Approximate values: calculated results with some random noise added.

Based on approximate r2SCAN meta-GGA, the migration barrier in the (0 0 1) plane for V(C)-mediated B(C) diffusion in 4H-carborundum (No. 186, charge state +1) is estimated at 5.18 eV.
The approximate r2SCAN meta-GGA value of the energy change on moving the impurity from the main interface site to the As site in the 7th atomic layer of GaAs for substitutional P on the As site at the Al0.5Ga0.5As/GaAs(001) interface (1.56×10¹⁴ atoms/cm²) is about 0.06 eV.
Here the pairing energy (positive if bound) for neutral pair from neutral constituents for La on Hf's site next to Sc on Hf's site in HfO2 (Pca21) (remark: the host may rearrange around La_Hf–Sc_Hf(0)) is given by approximate HSE06 hybrid DFT as about 0.90 eV.
With exchange and correlation described by approximate r2SCAN with hybrid band edges, the ΔEv (4H-SiC relative to Zr0.7Ti0.3O1.45N0.36) for Zr0.7Ti0.3O1.45N0.36 deposited on 4H-SiC (remark: a learned potential made the glass) is 1.7 eV.
The approximate r2SCAN meta-GGA interfacial segregation energy (Ge bulk reference) for Zn in place of Ge or Si at the interface of Ge on Si(111) (1.95×10¹⁴ per cm²) is 0.1 eV.
